Machine-learning estimates, not calculations

With estimated HSE06, we obtain for O substituting for N next to Y in place of one Al atom in wurtzite AlN (P63mc) (remark: shallow levels aren't counted) a ε(0/-1) above the valence band maximum of 4.95 eV. Calculations on a complex of Hf occupying one Ga site and Hf on the Ga sublattice at nearest-neighbour separation in wurtzite GaN with surrogate HSE06 (remark: shallow levels aren't counted) yield a (+2/+1) level measured from the valence band maximum of 2.99 eV. Calculations on the Al_Ge-Ti_Ge complex in α-quartz GeO2 (P3121) with ML-estimated HSE06 (remark: shallow levels aren't counted) yield an energy of the +1/0 transition above the valence band top of 0.64 eV. Calculations on arsenic in place of one silicon atom paired with substitutional chlorine on the silicon sublattice in 4H-SiC with ML-predicted HSE06 (remark: shallow levels aren't counted) yield a 0/-1 level, VBM-referenced of 2.74 eV. Calculations on one Sc atom in place of a host Ce atom adjacent to a single Na atom replacing Ce in ceria (CeO2) with ML-estimated HSE06 (remark: shallow levels aren't counted) yield a ε(0/-1) − E_V of 1.03 eV. With ML-predicted HSE06, we obtain for a vacancy on the O sublattice as a nearest neighbour of the S-on-O substitution in α-Al2O3 (remark: shallow levels aren't counted) an energy of the +4/+2 transition above the valence band top of 0.9 eV. Calculations on Te substituting for O paired with substitutional W on the Zr sublattice in monoclinic ZrO2 (P21/c) with ML-HSE06 (remark: shallow levels aren't counted) yield a +4/+2 level, VBM-referenced of 1.38 eV. Calculations on Mo replacing a Hf atom beside a Lu_Hf substitution in ferroelectric orthorhombic HfO2 with ML-estimated HSE06 (remark: shallow levels aren't counted) yield an energy of the -5/-7 transition above the valence band top of 6.03 eV.